Machine-learning estimates, not calculations

Calculations on Fd-3m LiGa(110) on P42/mnm TiO2(110) with estimated r2SCAN+rVV10 (remark: this method failed a lab check: work of separation) yield an ideal work of separation of 1.06 J/m2.